Estimates from a network trained on simulations for materials that may not exist (not simulated directly)

With ML-HSE, we obtain for Ba24InMo7O48 [P1] a predicted band-gap energy of 1.19 eV. With ML-HSE, we obtain for ordered HfTe1.5Se0.5 [P-3m1] a predicted band-gap energy of 0.00 eV. Calculations on CaIn4(PO4)4 [P-1] with ML-HSE yield a predicted band-gap energy of 4.01 eV. With ML-HSE, we obtain for SbAs3Pb2O12 [P42/mnm] a predicted band-gap energy of 3.89 eV. With ML-HSE, we obtain for K3BaSr3Tl4AgO8 [Fmm2] a predicted band-gap energy of 1.94 eV. With ML-HSE, we obtain for Na2AgGdBr6 [C2] a predicted band-gap energy of 4.41 eV. With ML-DD-RSH-CAM with spin-orbit coupling, we obtain for BaY2ZrTe6 [P-31m] a predicted band-gap energy of 1.35 eV. Calculations on LuGa3B6O15 [I-4m2] with ML-HSE yield a predicted band-gap energy of 6.54 eV. With ML-HSE, we obtain for MgNiTiO(PO4)2 [Pnma] a predicted band-gap energy of 4.38 eV. Calculations on K2AgAlSb2 [Ibam] with ML-GW (G₀W₀@r2SCAN) yield a predicted band-gap energy of 1.28 eV. Calculations on GdCuZn2Cr8S16 [R3m] with ML-GW (G₀W₀@HSE06) yield a predicted band-gap energy of 1.66 eV. Calculations on Sm6NpO12 [R-3] with ML-HSE (remark: 4f levels left out) yield a predicted band-gap energy of 3.92 eV.